Approximate values from a learned model for materials that may not exist:

With ML-DFT-r2SCAN, we obtain for Li4Sc8Ga4H7C [Pmm2] an intraband plasma frequency of 2.37 eV.
With ML-r2SCAN+rVV10, from the Fermi surface, we obtain for the calcium yttrium titanium oxide Ca3YTi4O12 [#6] a ⟨ω_p⟩ of 2.11 eV.